Surrogate-model predictions

ML-predicted r2SCAN+rVV10 predicts that Si(110) covered by Y2C(0001) (remark: this method failed a lab check: work of separation) has a work of interfacial separation of 3.3 J/m².
ML-predicted r2SCAN+rVV10 gives ThIr5(11-21) covered by Cs(110) a work of interfacial separation of 1.2 J/m².
ML-predicted r2SCAN+rVV10 predicts that P63/mmc Ru2B3(10-10) on F-43m ScPtSb(110) (remark: this method failed a lab check: work of separation) has a work of interfacial separation of 2.7 J/m².
ML-predicted r2SCAN+rVV10 gives the CdF2(111) (fluorite type)/Co(0001) interface (remark: this method failed a lab check: a work of adhesion's change between two substrates) a work of separation (WoS) of 0.8 J/m².
ML-predicted r2SCAN+rVV10 gives fcc Co(110) covered by SrSn(001) a work of interfacial separation of 1.9 J/m².
ML-predicted r2SCAN+rVV10 gives SnO2(101) covered by BiTaO4(010) a work of interfacial separation of 0.6 J/m².
ML-predicted r2SCAN+rVV10 predicts that HfN(100) covered by Ti3SiC2(0001) has a work of interfacial separation of 3 J/m².
ML-predicted r2SCAN+rVV10 predicts that YSb(100) covered by PtSi(011) has a work of interfacial separation of 1.4 J/m².
ML-predicted r2SCAN+rVV10 gives Pm-3m LaMg(100) on Fm-3m Rb2PtCl6(110) (remark: this method failed a lab check: work of separation) a work of interfacial separation of 2.9 J/m².
ML-predicted r2SCAN+rVV10 predicts that the MgF2(101) (rutile type)/Cr(110) interface (remark: this method failed a lab check: a work of adhesion's change between two substrates) has a work of separation (WoS) of 0.7 J/m².
ML-predicted r2SCAN+rVV10 predicts that P-3m1 CaZn2As2(10-11) on R-3m LaCuO2(01-12) has a work of interfacial separation of 0.9 J/m².
ML-predicted r2SCAN+rVV10 predicts that Zr(10-11) covered by La2BiO2(103) has a work of interfacial separation of 2.2 J/m².
ML-predicted r2SCAN+rVV10 gives BaSe(100) covered by ZnSiO3(110) a work of interfacial separation of 0.9 J/m².
ML-predicted r2SCAN+rVV10 gives Pm-3m MgAu(110) on Pnnm PtGe2(101) a work of interfacial separation of 2 J/m².
ML-predicted r2SCAN+rVV10 gives BaPd(111) covered by Co2MnSi(111) a work of interfacial separation of 2.3 J/m².
ML-predicted r2SCAN+rVV10 predicts that Y2Si2O7(010) covered by ZrRu(100) (remark: this method failed a lab check: work of separation) has a work of interfacial separation of 1.7 J/m².
ML-predicted r2SCAN+rVV10 gives Fe3Al2Si4(010) covered by Pt2Si(100) a work of interfacial separation of 3.4 J/m².
ML-predicted r2SCAN+rVV10 predicts that Ti5Si3(10-11) covered by Ir3Si(101) has a work of interfacial separation of 5.1 J/m².
ML-predicted r2SCAN+rVV10 gives Pmmn Cu3Sn(021) on P4/mmm CoPt(001) a work of interfacial separation of 3.5 J/m².
ML-predicted r2SCAN+rVV10 gives ZnSb(100) covered by TiRu(110) (remark: this method failed a lab check: work of separation) a work of interfacial separation of 2.5 J/m².
ML-predicted r2SCAN+rVV10 predicts that Cu3VS4(110) covered by RbNdS2(10-14) has a work of interfacial separation of 0.8 J/m².
ML-predicted r2SCAN+rVV10 predicts that Ba2ZnN2(001) covered by YRh2(110) (remark: this method failed a lab check: work of separation) has a work of interfacial separation of 1.9 J/m².
ML-predicted r2SCAN+rVV10 gives K(110) on AlN(10−10) (wurtzite structure) (remark: this method failed its lab check) a work of separation (WoS) of 0.8 J/m².
ML-predicted r2SCAN+rVV10 gives P63/mmc Re(0001) on Pnma YScO3(110) (remark: this method failed a lab check: work of separation) a work of interfacial separation of 1.6 J/m².